Estimates from a network trained on simulations for known or invented materials (not first-principles results):

Calculations on Pd₆Hg₂Co₃Ce₂ [C2/m] with ML-r2SCAN yield a bulk modulus of 116 GPa.
Calculations on Pd₃Ag₃MgCaSr₂ [I4̄m2] with ML-r2SCAN yield a bulk modulus of 58 GPa.